Machine-learning estimates, not calculations

According to ML-predicted r2SCAN+rVV10, P6/mmm SrPd5(0001) on R-3m B6As(0001) (remark: this method failed a lab check: work of separation) has a W$_{sep}$ of 3.83 J m-2.
According to ML-predicted r2SCAN+rVV10, Hf$_2$N$_2$S(01$\bar{1}$1) [P$\bar{3}$m1] on CaCl$_2$(100) [Pnnm] has a W$_{sep}$ of 0.47 J m-2.